Machine-learning estimates, not calculations

{"formula": "manganese bismuth (10-10) on InGaSb2 (001) [zincblende (100)]", "xc": "ML-predicted r2SCAN+rVV10", "remark": "this method failed a lab check: work of separation", "interface separation energy [J/m^2]": 0.83}
{"formula": "nickel diantimonide (010) on yttrium fluorosulfide (0001)", "xc": "ML-predicted r2SCAN+rVV10", "remark": "this method failed a lab check: work of separation", "interface separation energy [J/m^2]": 0.33}
{"formula": "platinum (111) on lithium antimonide (111)", "xc": "ML-predicted r2SCAN+rVV10", "remark": "this method failed a lab check: work of separation", "interface separation energy [J/m^2]": 1.88}
{"formula": "1T'-MoTe2 (001) on nickel (100)", "xc": "ML-predicted r2SCAN+rVV10", "interface separation energy [J/m^2]": 1.7}
{"formula": "P213 RhSi(100) on P63/mmc TiSe(10-10)", "xc": "ML-predicted r2SCAN+rVV10", "interface separation energy [J/m^2]": 1.4}
{"formula": "titanium disilicide (010) (Cmcm) on trinickel silicide (110)", "xc": "ML-predicted r2SCAN+rVV10", "interface separation energy [J/m^2]": 5.1}
{"formula": "I4/mmm NbPd3(112) on Im-3m Ta(110)", "xc": "ML-predicted r2SCAN+rVV10", "interface separation energy [J/m^2]": 4.59}
{"formula": "gallium selenide (0001) (P63/mmc) on tetragonal zirconia (101)", "xc": "ML-predicted r2SCAN+rVV10", "interface separation energy [J/m^2]": 0.43}
{"formula": "lanthanum (111)/rock salt-type tantalum nitride (110) stack", "xc": "ML-predicted r2SCAN+rVV10", "remark": "this method has passed no lab check, and failed one on pairs that react", "work of interfacial separation per unit area [J/m^2]": 3.49}
{"formula": "Cmce LaOS(111) on P-3m1 SnS2(0001)", "xc": "ML-predicted r2SCAN+rVV10", "interface separation energy [J/m^2]": 0.5}
{"formula": "TaMoN (001) on calcium hydride bromide (001)", "xc": "ML-predicted r2SCAN+rVV10", "remark": "this method failed a lab check: work of separation", "interface separation energy [J/m^2]": 0.4}
{"formula": "P21/m PbTi3O7(101) on Fm-3m CeO2(111)", "xc": "ML-predicted r2SCAN+rVV10", "interface separation energy [J/m^2]": 1.16}
{"formula": "Nb5N6 (10-12) on TiGa3 (101)", "xc": "ML-predicted r2SCAN+rVV10", "interface separation energy [J/m^2]": 2.8}
{"formula": "titanium diboride (10-11) on sodium azide (11-20)", "xc": "ML-predicted r2SCAN+rVV10", "remark": "this method failed a lab check: work of separation", "interface separation energy [J/m^2]": 0.79}
{"formula": "P63/mmc Ti2GaN(0001) on Fm-3m TiN(100)", "xc": "ML-predicted r2SCAN+rVV10", "interface separation energy [J/m^2]": 3.08}
{"formula": "Mo3B2 (110) on rhodium (110)", "xc": "ML-predicted r2SCAN+rVV10", "interface separation energy [J/m^2]": 5.68}
{"formula": "bismuth (0001)/sodium oxide (111) stack", "xc": "ML-predicted r2SCAN+rVV10", "remark": "this method failed a lab check: a work of adhesion's change between two substrates", "work of interfacial separation per unit area [J/m^2]": 0.32}
{"formula": "tantalum hemicarbide (01-11) on palladium silicide (0001)", "xc": "ML-predicted r2SCAN+rVV10", "interface separation energy [J/m^2]": 3.49}
{"formula": "barium fluoride (111) on bismuth ferrite (11-20)", "xc": "ML-predicted r2SCAN+rVV10", "interface separation energy [J/m^2]": 0.8}
{"formula": "Ti2AlC (0001) on SrIn2P2 (0001)", "xc": "ML-predicted r2SCAN+rVV10", "remark": "this method failed a lab check: work of separation", "interface separation energy [J/m^2]": 2.84}
{"formula": "thallium bismuth telluride (01-12) on iron borate (0001)", "xc": "ML-predicted r2SCAN+rVV10", "interface separation energy [J/m^2]": 1.16}
{"formula": "scandium (0001)/dimolybdenum nitride (101) stack", "xc": "ML-predicted r2SCAN+rVV10", "remark": "this method has passed no lab check, and failed one on pairs that react", "work of interfacial separation per unit area [J/m^2]": 4.45}
{"formula": "niobium digermanide (0001) on palladium (111)", "xc": "ML-predicted r2SCAN+rVV10", "interface separation energy [J/m^2]": 4.08}
{"formula": "lead selenide (100) on LaCuO2 (01-12)", "xc": "ML-predicted r2SCAN+rVV10", "interface separation energy [J/m^2]": 0.63}